In0.3125Ga0.6875P/GaAs0.8125Sb0.1875 on InAs0.25P0.75(001) / ML-HSE06+SOC (remark: this method failed a lab check) / conduction band step from the first layer to the second layer: -0.28 eV
Nb dissolved in Ni at 500 K / ML-r²SCAN / free energy change per solute atom on segregation from the bulk to grain boundaries: -0.62 eV